Estimates for ideal, clean interfaces

crystal  functional  remark  interfacial work of separation [J/m2]
P6₃/mmc CrSb (0001) on a Fm3̄m Cs₂PtCl₆ (111) substrate  ML-estimated r2SCAN+rVV10  this method failed a lab check: work of separation  1.09